Fr2ThTe3 in C2/m | ML-r²SCAN+rVV10 | predicted band gap with spin-orbit coupling: 2.0 eV
Pd2Bi3 in P63/mmc | ML-r²SCAN | lowest plasma frequency: 5.2 eV
CaYNi2Fe4 in I4122 | ML-r²SCAN | interband ε2 (1.5 eV): 25
Ca2MgC6O6N6 in R-3 | ML-r²SCAN | vibrational free energy (100 K): 123 meV/atom
Zn6Rh2Ir in C2/m | ML-r²SCAN | resistivity times mean free path along best axis: 10 ×10⁻¹⁶ Ω m²
non-crystalline In2O3-Ga2O3-PbO (molar ratio 46.6:22.9:30.5) | ML-r²SCAN with HSE06's shift (remark: a learned potential made the glass; this method failed a lab check) | refractive index at 633 nm: 2.13
BiPO4 in I41/a | ML-r²SCAN | predicted band gap with spin-orbit coupling: 3.3 eV
Cu2CrHfN4 in I-42m, calculated at 300 K | ML-r²SCAN | lattice thermal conductivity: 8 W/(m K)
C14H18CuN4O14 in P-1 | ML-r²SCAN+rVV10 shifted to the HSE06 gap | birefringence at 589 nm: 0.3
Gd2Ga in I4/mcm | ML-r²SCAN | rms Fermi velocity: 3.3 ×10⁵ m/s
KLaSnS4 in P21, calculated at 300 K | ML-r²SCAN+rVV10 | lattice thermal diffusivity: 0.5 mm²/s
Hf6PtAl2 in P-62m | ML-r²SCAN | interband ε2 (0.75 eV): 28
Ti9CuGe2Ir4Rh6 in Amm2 | ML-r²SCAN | permittivity at 633 nm (ε2): 27
Na5PPo in P-3m1 | ML-r²SCAN shifted to the HSE06 gap+SOC | refractive index at 589 nm: 2.9
ScNiIn2 in Cmcm | ML-r²SCAN | elastic constant (C44): 58 GPa
CuGa2O4 in P21/m | ML-r²SCAN+U | vibrational free energy (1000 K): -201 meV/atom
Zn4MnSe5 in Cm, (11-4) slab, from the bulk band edges | ML-HSE | electron affinity: 3.8 eV
Ca2Fe3Zn in R-3m | ML-r²SCAN | least unscreened plasma energy over polarisations: 3.1 eV
CaCo2Ti2 in I4/mmm | ML-r²SCAN | largest atomic moment: 0.8 μB
LaPt3P in I4mm | ML-r²SCAN | interband ε2 (0.5 eV): 35
C36H26O8 in P-1 | ML-r²SCAN+rVV10 shifted to the HSE06 gap | onset of direct absorption at 10 per μm: 3.1 eV
Na2CaZnAs2 in Pmc21 | ML-r²SCAN | birefringence: 0.15
La2RhIr3 in R-3m | ML-r²SCAN | predicted band gap with spin-orbit coupling: 0.0 eV
Y3Ni2Ru7 in R-3m | ML-r²SCAN | colour CIELAB (L*): 85